Estimates, from a fitted model

Table. ML-estimated lattice part of the thermal conductivity [W/(m K)].
RuGe0.14Sb2Te0.86 is 1.29
Sn0.1Ge0.9Te is 1.39
Lu2MgTiNi2 is 4.08
Ca2YbSb2 is 1.96
FeSn3 (P42/mnm) is 1.83